a-ZrO2/Au3Pt interface / ML-DFT-r2SCAN (remark: a learned potential made the glass) / unrelaxed W_sep 0.7 J/m^2
HfTiRh2Bi2 (Pm) / ML-HSEsol / static dielectric constant ε0 26
CuInHfSe3 (Cmcm), point defect Va_Cu^0, Cu-rich limit / ML-DFT-r2SCAN / ΔEf 0.3 eV
LaInS3 (Pnma) / ML-r2SCAN+rVV10 / B0 81 GPa
NdV2O6(IO3) (Pbcm) / ML-DFT-r2SCAN / lattice contribution to the thermal conductivity at room temperature (directional average, single isotope per element, r2SCAN + BTE) 2.0 W m-1 K-1
Ge7CF32 (I4/mmm), (103) face / ML-DFT-r2SCAN / γ_surf 0.2 J/m^2
CuCoCa2 (P-3m1) / ML-DFT-r2SCAN / ρ(300 K) 21 micro-ohm cm
Rh/4H-SiC(0001) contact / ML-r2SCAN with HSE06 band edges (remark: this method failed a lab check) / electron barrier height 1.9 eV
V2AlC (R-3m), (0001) face / ML-DFT-r2SCAN / work function Φ 4.5 eV
Hf4Al6Mo2Ir9 (Cmme) / ML-DFT-r2SCAN / G 122 GPa
La2Ag3AuAl4 (P-4m2) / ML-DFT-r2SCAN / B0 86 GPa
CaLaAlO4 (P212121) / ML-DFT-r2SCAN / E_form -3.5 eV atom⁻¹
LiGeBO3 (P63) / ML-DFT-HSE06 / static dielectric constant ε0 5.7
Hf32Ga7GeC3N21 (P2) / ML-DFT-r2SCAN / ħω_p 2.6 eV
Cs2K3Rb12RuBr21 (Pmm2) / ML-DFT-HSE06 / high-frequency dielectric constant 2.6
a-HfO2/GaTi interface, with 7 interfacial O atoms per nm² / ML-DFT-r2SCAN (remark: a learned potential made the glass; this method failed a lab check) / gate electrode EWF 4.1 eV
Ta3Au/GaN(0001) contact / ML-r2SCAN with HSE06 band edges (remark: this method failed a lab check) / electron barrier height 0.4 eV
CuZnGa2Al2Te2Se6 (C2) / ML-DFT-HSE06 / predicted VBM–CBM gap 0.0 eV
TaPt3/SiGe(110) contact / ML-r2SCAN with HSE06 band edges (remark: this method failed a lab check) / electron barrier height 0.7 eV
Ag2CdGeTe4 (I-4) / ML-r2SCAN+rVV10 / E_form -0.2 eV atom⁻¹
Sc3TaN4 (Cmmm), (100) face / ML-DFT-r2SCAN / γ_surf 1.5 J/m^2
amorphous Sb12Se88 / an ML model of a learned potential / specific mass 4.5 g/cm^3
MnCr3O8 (P4222), (001) face / ML-DFT-r2SCAN / ionization energy 6.2 eV
Ba2NiRh2 (Cmce), (021) face / ML-DFT-PBEsol / work function Φ 2.0 eV